Output of a DFT surrogate for known or invented materials.

monoclinic Te₂W₃Se₅F₁₀ (P2₁/c, No. 14) | ML-r2SCAN+U+rVV10 | predicted least direct gap: 1.45 eV
tetragonal RuNiZr₂ (P4/mmm, No. 123) | ML-r2SCAN | absorption of a small sphere in water (400 to 700 nm): 12.7 μm²/μm³
tetragonal Y₄InSiPt₃W₂ (P4/mmm, No. 123) | ML-r2SCAN | permittivity at 633 nm (ε2): 21.4
Sr2Pt4As3 (I-4m2) | ML-r2SCAN | lowest plasma frequency: 1.89 eV
CuAl8 (Immm) | ML-r2SCAN | reflectance (450 nm): 86.9 %
monoclinic VMnTaSrO₈ (P2₁, No. 4) | ML-r2SCAN+U | elastic constant (C13): 73 GPa
cubic Ti₂₄Re₇Si₂Ir₅Pt₂ (Fm3̄, No. 202) | ML-r2SCAN | formation energy with spin-orbit coupling: -0.66 eV/atom
CrCo3Si4Ir3 (I4/mmm) | ML-r2SCAN | interband ε2 (2 eV): 18.8
monoclinic HgTl₃F₇ (Cm, No. 8) | ML-r2SCAN shifted to the HSE06 gap | onset of direct absorption at 1 per μm: 3.24 eV
Li10Mg4O9 (P42/nmc) | ML-r2SCAN | density: 2.37 g/cm³
orthorhombic Ga₂CrTi₈ (Immm, No. 71) | ML-r2SCAN | transverse sound speed: 3.31 km/s
tetragonal MgCu₃Ba₄ (I4/mmm, No. 139) | ML-r2SCAN | plasmonic quality −ε1/ε2 at 633 nm: 0.00
amorphous (ZnO)₀.₄₄(SnO₂)₀.₃₉(WO₃)₀.₁₇ | ML-r2SCAN+rVV10 (remark: a learned potential made the glass) | mean coordination of the cations: 5.13
monoclinic V₃O₄F₂ (P2₁, No. 4) | ML-r2SCAN+U | distance to the next conduction band of its spin: 0.02 eV
orthorhombic AlCu₅Ni₆ (Immm, No. 71) | ML-r2SCAN | states at the Fermi level: 0.624 per eV per atom
Sr₃GaN₃(0001) [P6₃/m]/AuBr(001) [P4₂/ncm] interface | ML-r2SCAN+rVV10 with HSE06 band edges | conduction offset (film less substrate): -0.20 eV